# Output of a DFT surrogate for materials that may not exist

Compound; Functional; Remark; Electron barrier [eV]
P42/mnm IrO2(100) on Pbam Bi2Al4O9(001); ML-r2SCAN+rVV10 with HSE06 band edges; this method failed a lab check; 2.2
Ccce AuSn4(010)/R-3m Ca2NF(10-14) interface; ML-r2SCAN+rVV10 with HSE06 band edges; this method failed a lab check; 1.6
Fm-3m NbN(100) on Fm-3m SrSe(100), fit 2; ML-r2SCAN+rVV10 with HSE06 band edges; this method failed a lab check; 0.6
Fm-3m Al(100)/P4mm PbTiO3(100) interface; ML-r2SCAN+rVV10 with HSE06 band edges; this method failed a lab check; 0.3